Learned estimates of DFT results for materials that may not exist (not first-principles results)

We ran ML-r²SCAN+rVV10 on amorphous 57.4TiO2-36.2HfO2-6.4Al2O3 (mol%) (remark: a learned potential made the glass) and found that its formation energy is -3.44 eV/atom.

We ran ML-r2SCAN on AgSb2Se6Ta3Te(101) surface (I4/mmm) and found that its surface energy is 0.36 J/m2.

We ran ML-r2SCAN on the point defect V(Ir)[0] in Ga8IrPt2 (C2/m) (iridium-rich environment) and found that its formation energy is 2.17 eV.

We ran ML-r²SCAN+rVV10 on rhombohedral BaTiF6(01-12) deposited on orthorhombic BiTaO4(010) (remark: this method failed a lab check) and found that its work of separation is 0.30 J/m².